In place of calculations or measurements, all entries below give a machine-learned model's estimate of what the named method would yield. Some random noise has been added.

For a single Ni interstitial at the boundary between Si(111) and a film of IrGe (remark: an idealized interface), ML-predicted r2SCAN gives the segregation energy (dopant energy at the best interface site minus that inside the semiconductor) as -0.7 eV.
For a single Na interstitial next to the Cr-on-Si substitution in SiGe, we find the ML-predicted HSE06 association energy (energy released on pairing, with all species neutral) to be 1.4 eV.
At the ML-predicted HSE06 level, the pair dissociation energy (energy needed to split the neutral pair into isolated neutral defects) for Te at a site normally held by Sb directly beside one W atom in an interstitial position in zinc-blende GaSb is 0.02 eV.
If you need the relaxed work of separation (cost per unit area of detaching the film, with the impurity on the more favourable face) for Ag(001) deposited over 10.4 atoms/nm² of S on SnO2(101) (rutile structure) (remark: not checked against measurements), ML-predicted r2SCAN gives about 0.3 J/m².
What does ML-predicted r2SCAN+rVV10 give for the work of separation (relaxed, with the impurity staying on whichever surface gives the lower energy) of an overlayer of Cu(111) on B-ended TaB2(0001) (aluminium diboride structure) with N impurities at 1.1e15 cm⁻² at the buried interface (remark: this method has passed no lab check, and failed one on pairs that react)? 0.64 J/m².
For the first-neighbour pair formed by Ba at a site normally held by Ge and B at an interstitial site in GeO2 (P42/mnm), the pair binding strength (energy by which the neutral pair lies below its separate neutral constituents) expected from ML-predicted HSE06 is about 4.85 eV.
[ML-predicted HSE06] The binding energy (energy released when two neutral defects form a neutral pair) for a defect pair in zinc-blende ZnS with Cl at a site normally held by S next to Cl at a site normally held by S is 0.4 eV.
Based on ML-predicted HSE06, the neutral complex binding energy for a pair of adjacent defects in AlAs (F-43m) comprising a single Mo atom replacing Al and W on the Al sublattice is estimated at about 0.58 eV.
